Compound  Symmetry  Functional  Result
Ag5AuSe8  P-42m, tetragonal  ML-r2SCAN+rVV10 shifted to the HSE06 gap  n∞ 3.3
MoGa3La2Ba2O12  C2/m, monoclinic  ML-r2SCAN+U  energy separation to the next valence band of the same spin 1.05 eV
CsHgPS4  I4/mcm  ML-r2SCAN+rVV10  energy offset between the first and second valence bands 0.02 eV
SrCaFe2As4O14  C2/m  ML-r2SCAN+U and HSE06  intensity of the strongest infrared line 1802 km/mol
CeAlGaPd  I4/mmm  ML-DFT (r2SCAN)  min. plasma freq. 2.3 eV
Au4Zr5Ta  P-421m, tetragonal  ML-DFT (r2SCAN)  bandwidth of hyperbolic dispersion 0.00 eV
Sc4GaBi  C2/c  ML-DFT (r2SCAN)  min. plasma freq. 1.4 eV
LiTiO5V  Pnma, orthorhombic  ML-DFT (r2SCAN)  cohesive energy Ec 6.0 eV per atom